Estimates for ideal, clean interfaces

{"formula": "I41/amd ThCl4(101) on F-43m InP(110)", "xc": "ML-estimated r2SCAN+rVV10", "work of separation [J/m²]": 0.34}
{"formula": "LaSb5O12(10-14)/IrF3(10-14)", "xc": "ML-estimated r2SCAN+rVV10", "work of separation [J/m²]": 2.05}
{"formula": "Pm-3m PrCd(111) on Pbcm PbO(100)", "xc": "ML-estimated r2SCAN+rVV10", "remark": "this method failed a lab check: work of separation", "work of separation [J/m²]": 0.98}
{"formula": "P42/mnm CoGa3(111) on Fm-3m PtIn2(111)", "xc": "ML-estimated r2SCAN+rVV10", "work of separation [J/m²]": 1.76}
{"formula": "R-3m PtCoO2(01-12) on P63/mmc Ti2GaC(0001)", "xc": "ML-estimated r2SCAN+rVV10", "work of separation [J/m²]": 4.89}
{"formula": "P42/nmc HfO2(001) on Fm-3m NaI(100)", "xc": "ML-estimated r2SCAN+rVV10", "work of separation [J/m²]": 0.34}
{"formula": "Fd-3m LaRu2(100) on Pm-3m LaCd(100)", "xc": "ML-estimated r2SCAN+rVV10", "work of separation [J/m²]": 2.98}
{"formula": "Nb3Si2(110)/TaTe4(100)", "xc": "ML-estimated r2SCAN+rVV10", "work of separation [J/m²]": 1.98}